ML estimates for known or invented materials (not first-principles results)

Compound, Space group, Theory, Remark, Predicted VBM–CBM gap [eV]
C2H3O7YU, "P2_1/c, monoclinic", ML-HSE06, -, 4.14
ThZnO3, "R-3, rhombohedral", ML-DD-RSH-CAM with spin-orbit coupling, -, 6.16
C3H4ON2S, "P-1, triclinic", ML-HSE06, -, 3.91
Se12H10Eu2O16, "P-1, triclinic", ML-HSE06, -, 1.11
BaSe3S4, P-1, ML-HSE06, -, 1.95
Pb2AgCl5, "C2/c, monoclinic", ML-HSE06, -, 3.50
PbPr2O5, "Pnma, orthorhombic", ML-HSE06, 4f levels left out, 2.74
Al2Si9Ge9Rh2N12, "P2_1, monoclinic", ML-HSE06, -, 1.08
Zr2ZnNaF11, "P2_1/m, monoclinic", ML-HSE06, -, 8.06
COS, "R3m, rhombohedral", ML-HSE06, -, 5.85
Na2RbCs3As2, "P3m1, trigonal", ML-HSE06, -, 0.73
Sc3CuO8, "C2/m, monoclinic", ML-HSE06, -, 1.79
GaAg2Se3, "Cc, monoclinic", ML-HSE06, -, 0.00
Si3Pd21Se14, "P3m1, trigonal", ML-HSE06, -, 0.00
Ra2GeS4, "Ama2, orthorhombic", ML-HSE06, -, 3.66
As2Cl3F3, "R3m, rhombohedral", ML-HSE06, -, 5.55
HgGaAlSiAs4, I-4, ML-DD-r2SCANH with spin-orbit coupling, -, 1.36
AuSrBaAs, "F-43m, cubic", ML-HSE06, -, 0.94
BaK6I8, "Fm-3m, cubic", ML-HSE06, -, 5.03
Be2MgO3, "Imm2, orthorhombic", ML-DD-RSH-CAM, -, 8.96
HfZnTeRu2Se6O3, "Pmn2_1, orthorhombic", ML-HSE06, -, 1.27
AlInTeS2, "Cc, monoclinic", ML-HSE06, -, 2.47
Ga3CoSb2, Pnma, ML-HSE06, -, 0.00
SnIr2Ni8, "C2/m, monoclinic", ML-HSE06, -, 0.00